# ML estimates for known or invented materials

We ran ML-HSE06 on Ca3H5I [Cmcm] and found that its predicted band gap is 3.04 eV. When Co migration by the interstitial mechanism in Cu3CoSe4 [P-43m] (path: the easiest) is calculated with ML-r2SCAN on a learned potential's paths, the migration energy is 0.67 eV.